As2 Pd1 Sr3 (Pnma, no. 62) by ML-r²SCAN+rVV10 -> mean electron effective mass 0.50 m_e
yttrium(III) oxide (Pbcn, no. 60), v_O migration, ion charge: -2, path: the easiest by ML-HSE06 on a learned potential's paths -> migration barrier 0.70 eV
amorphous Hf70Al25Si5 oxynitride with 62% N by ML-r2SCAN meta-GGA (remark: a learned potential made the glass) -> static dielectric constant 21.0
C2/c SrIn4O7(100) covered by Cmc2_1 Al4CO4(010) by ML-r²SCAN+rVV10 (remark: this method failed a lab check) -> work of separation 1.87 J/m²
ScNiGa2 on a c-BN(001) substrate by ML-r2SCAN meta-GGA -> interface energy 3.31 J/m²
BaAc2O4 (Pnma), O migration by the interstitial mechanism, charge: -2, path: the easiest by ML-r²SCAN on a learned potential's paths -> migration barrier 0.85 eV
Cu1 P2 Rh1 Si2 (P2/m, no. 10) by ML-r2SCAN meta-GGA -> bulk modulus 139 GPa
ZrSiS/1L-ZrNCl contact by ML-r²SCAN+rVV10 -> unrelaxed work of separation 0.24 J/m²